Throughout this document, values are a machine-learned model's estimates of what the named functional would produce, not calculations or measurements. Some random noise has been added.

The table lists the ML-estimated hybrid DFT (HSE06) pair binding energy (neutral defects, energy released on pairing) for a pair made of Cl incorporated on the S sublattice and Cl incorporated on the S sublattice in zinc-blende ZnS as 0.6 eV.
Method: ML-estimated hybrid DFT (HSE06); property: pairing energy (neutral defects, positive means attraction); structure: Re_Ge–Cuᵢ in zinc-blende SiGe (F4̄3m, no. 216, an ordered alloy); value: 1.9 eV.
With ML-estimated DFT (r2SCAN), the bulk-to-interface transfer energy (dopant energy at the best interface site minus that in the semiconductor) for tin substituting for Si at the junction of ZrSi and Si(110) (remark: an idealized interface) is about -0.2 eV.
The value we adopt for the ML-estimated DFT (r2SCAN) segregation energy (minimum dopant energy over interface sites minus its energy within the semiconductor) of the Cu (fcc)/Si(111) interface with one scandium atom in an interstitial position (remark: an idealized interface) is -0.80 eV.
For a system consisting of CoSi2(111) (fluorite type) covered first with chromium impurities at 2.7e14 cm⁻² and then with Sb(0001) (remark: not checked against measurements), the ML-estimated DFT (r2SCAN) work of separation (relaxed, with the impurity staying on whichever surface gives the lower energy) is 0.8 J m⁻².
The ML-estimated hybrid DFT (HSE06) data give the E_b (positive means attraction) for neutral defects for a defect pair of cobalt on a lattice site and interstitial vanadium in diamond (carbon) as about 4.5 eV.
The ML-estimated DFT (r2SCAN) data give the segregation energy (minimum dopant energy over interface sites minus its energy within the semiconductor) for the Pd_i defect at the interface of TaPd3 (relaxed from COD 1523443) on Ge(100) (remark: an idealized interface) as -1.0 eV.
The work of separation (relaxed separated slabs minus the joined interface, per unit area, with the impurity on its preferred side) that ML-estimated DFT (r2SCAN) assigns to Ta-ended TaN(0001) (ε-TaN structure) coated with Ag(111), with oxygen at a dose of 5.4e14 cm^-2 at the boundary (remark: not checked against measurements) is 1.1 J m⁻².
For Au(111) on PdSi(111) (MnP type) with chromium at an areal density of 13.5 nm^-2 trapped beneath the film (remark: this method has passed no lab check, and failed one on pairs that react), the ML-estimated r2SCAN+rVV10 relaxed work of separation (cost per unit area of detaching the film, with the impurity on the more favourable face) is about 3.3 J m⁻².
With exchange and correlation described by ML-estimated hybrid DFT (HSE06), the Eb (energy released on pairing) for neutral defects for the (P_Ge + Cr_Ge) complex in zinc-blende SiGe (an ordered alloy) is about 0.91 eV.
What does ML-estimated hybrid DFT (HSE06) give for the binding energy (positive if they attract) (between neutral defects) of the (Znᵢ + Hf_Ge) complex in germanium? about 1.0 eV.
At the ML-estimated r2SCAN+rVV10 level, the work of separation (relaxed, with the impurity staying on whichever surface gives the lower energy) for the Ca(111)/TaN-ended Ta2N(-12-11) (ε-Fe2N type) interface after the addition of carbon at 4.9 atoms per nm² (remark: this method has passed no lab check, and failed one on pairs that react) is about 2.7 J m⁻².
The trapping energy (energy released when the neutral cluster binds one more neutral interstitial) that ML-estimated hybrid DFT (HSE06) assigns to the complex formed when an interstitial manganese atom joins a single As4V defect in diamond-cubic Ge (Fd-3m) is 2.8 eV.
Using ML-estimated DFT (r2SCAN), we find that the bulk-to-interface segregation energy for a single sulfur atom replacing Si in the interfacial region of BaGe/Si(111) (remark: an idealized interface) is -3.30 eV.
The ML-estimated hybrid DFT (HSE06) data give the interstitial trapping energy for the complex formed when an extra tungsten atom between lattice sites joins the Se4V complex in Ge (remark: all defects neutral) as 1.8 eV.
The ML-estimated DFT (r2SCAN) functional places the relaxed separation work for a layer of Ni(111) on a substrate of RuO2(100) (rutile type) with chlorine at a dose of 9.0e14 cm^-2 sandwiched between them (remark: not checked against measurements) at 0.1 J m⁻².
In the case of a germanium substitutional paired with a gold substitutional (Ge_{Si}–Au_{Si}) in Si, the pair binding energy (neutral pair from neutral constituents, > 0 is attractive) from ML-estimated hybrid DFT (HSE06) is 0.0 eV.
If ML-estimated hybrid DFT (HSE06) is used for a Ba–Te defect pair (BaMg–TeO) in B1 magnesium monoxide, the resulting binding energy E<sub>b</sub> for neutral pair from neutral constituents (positive if bound) is -0.25 eV.
